| Crystal | Functional | Remark | Result |
|---|---|---|---|
| β-In<sub>0.5</sub>Al<sub>0.5</sub>GaO<sub>3</sub>/β-Ga<sub>1.75</sub>Al<sub>0.25</sub>O<sub>3</sub> heterojunction grown on β-Al<sub>0.5</sub>In<sub>0.5</sub>GaO<sub>3</sub>(010) | an ML model of a dielectric-dependent hybrid+SOC | this method failed a lab check | valence band offset ΔE<sub>v</sub> (positive if lower in β-Al<sub>0.25</sub>Ga<sub>1.75</sub>O<sub>3</sub>) 0.11 eV |
| PbTiO<sub>3</sub>/SrTi<sub>0.75</sub>Sn<sub>0.25</sub>O<sub>3</sub> heterojunction grown on Ca<sub>0.5</sub>Pb<sub>0.5</sub>Zr<sub>0.5</sub>Hf<sub>0.5</sub>O<sub>3</sub>(001) | an ML model of a dielectric-dependent hybrid+SOC | this method failed a lab check | valence band offset ΔE<sub>v</sub> (positive if lower in SrSn<sub>0.25</sub>Ti<sub>0.75</sub>O<sub>3</sub>) 1.00 eV |
| β-In0.5Ga1.5O3/β-Al1.5In0.5O3 on β-AlGaO3(010) | an ML model of a dielectric-dependent hybrid+SOC | this method failed a lab check | valence band offset ΔE<sub>v</sub> (positive if lower in β-Al<sub>1.5</sub>In<sub>0.5</sub>O<sub>3</sub>) 0.31 eV |
| β-Al1.25In0.25Ga0.5O3/β-AlIn0.5Ga0.5O3 on β-Al0.25Ga1.75O3(010) | an ML model of a dielectric-dependent hybrid+SOC | this method failed a lab check | valence band offset ΔE<sub>v</sub> (positive if lower in β-AlIn<sub>0.5</sub>Ga<sub>0.5</sub>O<sub>3</sub>) -0.11 eV |
| LaLu<sub>0.75</sub>Al<sub>0.25</sub>O<sub>3</sub>/KNb<sub>0.75</sub>Ta<sub>0.25</sub>O<sub>3</sub> heterojunction grown on Ca<sub>0.5</sub>Pb<sub>0.5</sub>HfO<sub>3</sub>(001) | an ML model of a dielectric-dependent hybrid+SOC | this method failed a lab check | valence band offset ΔE<sub>v</sub> (positive if lower in KTa<sub>0.25</sub>Nb<sub>0.75</sub>O<sub>3</sub>) 0.20 eV |
| β-Al<sub>0.5</sub>In<sub>0.25</sub>Ga<sub>1.25</sub>O<sub>3</sub>/β-In<sub>0.5</sub>Al<sub>1.5</sub>O<sub>3</sub> heterojunction grown on β-AlIn<sub>0.5</sub>Ga<sub>0.5</sub>O<sub>3</sub>(−201) | an ML model of a dielectric-dependent hybrid+SOC | this method failed a lab check | valence band offset ΔE<sub>v</sub> (positive if lower in β-Al<sub>1.5</sub>In<sub>0.5</sub>O<sub>3</sub>) 0.28 eV |
| β-AlGaO<sub>3</sub>/β-Ga<sub>1.25</sub>Al<sub>0.75</sub>O<sub>3</sub> heterojunction grown on β-Al<sub>0.5</sub>Ga<sub>1.5</sub>O<sub>3</sub>(001) | an ML model of a dielectric-dependent hybrid+SOC | this method failed a lab check | valence band offset ΔE<sub>v</sub> (positive if lower in β-Al<sub>0.75</sub>Ga<sub>1.25</sub>O<sub>3</sub>) -0.05 eV |
| LaInO<sub>3</sub>/K<sub>0.5</sub>Ag<sub>0.5</sub>Ta<sub>0.25</sub>Nb<sub>0.75</sub>O<sub>3</sub> heterojunction grown on SrHf<sub>0.25</sub>Ti<sub>0.75</sub>O<sub>3</sub>(001) | an ML model of a dielectric-dependent hybrid+SOC | this method failed a lab check | valence band offset ΔE<sub>v</sub> (positive if lower in K<sub>0.5</sub>Ag<sub>0.5</sub>Ta<sub>0.25</sub>Nb<sub>0.75</sub>O<sub>3</sub>) -0.16 eV |
| Ca0.5Pb0.5Zr0.75Sn0.25O3/Sr0.5Pb0.5Sn0.25Ti0.75O3 on LaGaO3(001) | an ML model of a dielectric-dependent hybrid+SOC | this method failed a lab check | valence band offset ΔE<sub>v</sub> (positive if lower in Sr<sub>0.5</sub>Pb<sub>0.5</sub>Sn<sub>0.25</sub>Ti<sub>0.75</sub>O<sub>3</sub>) 0.12 eV |
| BiGaO3/KTaO3 on Ba0.5Pb0.5TiO3(001) | an ML model of a dielectric-dependent hybrid+SOC | this method failed a lab check | valence band offset ΔE<sub>v</sub> (positive if lower in KTaO<sub>3</sub>) 0.91 eV |
| AgNb<sub>0.75</sub>Ta<sub>0.25</sub>O<sub>3</sub>/LaScO<sub>3</sub> heterojunction grown on LSAT(001) | an ML model of a dielectric-dependent hybrid+SOC | this method failed a lab check | valence band offset ΔE<sub>v</sub> (positive if lower in LaScO<sub>3</sub>) 0.85 eV |
| β-Al<sub>1.25</sub>In<sub>0.25</sub>Ga<sub>0.5</sub>O<sub>3</sub>/β-Al<sub>0.5</sub>In<sub>0.25</sub>Ga<sub>1.25</sub>O<sub>3</sub> heterojunction grown on β-Al<sub>0.25</sub>Ga<sub>1.75</sub>O<sub>3</sub>(−201) | an ML model of a dielectric-dependent hybrid+SOC | this method failed a lab check | valence band offset ΔE<sub>v</sub> (positive if lower in β-Al<sub>0.5</sub>In<sub>0.25</sub>Ga<sub>1.25</sub>O<sub>3</sub>) -0.28 eV |